Values estimated by a neural network (not calculations).

crystal & symmetry & theory & remark & result \\
\hline
Co12Ca & R-3 & ML-DFT-r2SCAN & - & bulk modulus 154 GPa \\
Ni3Mg2O2N2 & R-3m & ML-DFT-HSE06 & - & electronic permittivity 5.85 \\
a-Fe-B-Si-La (21 at.% B, 16 at.% Si and 5 at.% La, balance Fe) & - & ML-DFT-r2SCAN & a learned potential made the glass & density 6.51 g/cm³ \\
Mg2ZrAg3 & P-3m1 & ML-DFT-r2SCAN & - & plasma frequency 3.80 eV \\